ML estimates for real and hypothetical materials (not calculations).

At the ML-HSE06 hybrid DFT level, Ba2O12Sb2Sr2TiZn [R-3] shows an estimated band gap of 4.4 eV.
At the ML-PBEsol+SOC level, Co3La6MnS12Y2 [Immm] shows a phonon-limited resistivity at 300 K of 103 μΩ cm.